Estimates, from a fitted model

compound | ML-estimated formation enthalpy per atom [eV/atom]
AuF4Y is -3.08
Cs2Fe3S4 is -0.96
F11MnTe2Tl is -2.24
cerium(IV) germanate is -2.84
Mg2AsN3 is -0.71
Cu10Pt7 is -0.11
Nb1.2Zn3N0.8 is -0.43
Ba2O (space group Pn-3m) is -1.88
Cl2HTl is -0.87
CsBiMo2O8 is -1.92
Sb3Tb5 is -1.14
LaZr2 (space group I4/mmm) is -0.04
Hf5Pb3 (space group P63/mcm) is -0.37
BaPbP2O7 (space group P-1) is -2.59
NNa (space group I41/acd) is -0.09
Cl6ErLi2Rb is -2.38
Br3Sc is -1.99
CsO4Ta is -2.29
RhF4 is -1.55
W0.3Te0.7S2 is -0.21
tellurium(II) bromide is -0.32
RuSr3 is 0.03
ClF is -0.50
Bi3NbO7 (space group P-1) is -1.78
SiSe2O4 is -1.57
RhPO4 is -1.79
Br2C is 0.12
Cs3F14Li2Y3 is -3.81
thallous carbonate is -1.17
La2O5Re (space group P4/n) is -3.06
Cs3F9Lu2 is -3.80
Gd0.5Y0.5CoO2.968 is -2.63